Crystal & Symmetry & Method & Remark & Result \\
\hline
Br$_{2}$BiF$_{8}$ & P2$_{1}$/c & ML-r²SCAN shifted to the HSE06 gap & - & birefringence at 589 nm 0.42 \\
B$_{2}$MoSO$_{5}$ & P$\bar{1}$ & ML-r²SCAN & - & mean phonon frequency 546 cm-1 \\
α-NaTiO(PO$_{4}$) & - & ML-r²SCAN & - & distance to the next conduction band 0.01 eV \\
Ti2In5 on Si(110), with segregated Ba & - & ML-r²SCAN with HSE06 band edges & this method failed a lab check & hole barrier 0.68 eV \\
Mn$_{5}$Co$_{27}$Ge$_{13}$B$_{8}$ & I$\bar{4}$2m & ML-r²SCAN & - & unscreened plasma energy of free electrons 2.63 eV \\
ScCu$_{3}$O$_{6}$ & P2$_{1}$/c & ML-r²SCAN & - & density 5.36 g/cm³ \\
Sr2CeAg2S5 & C2/m & ML-r²SCAN+rVV10 & - & hole density of states mass 1.82 m_e \\
CaAu$_{6}$Zn$_{6}$ & P6/mmm & ML-r²SCAN & - & interband ε2 (1.5 eV) 29.5 \\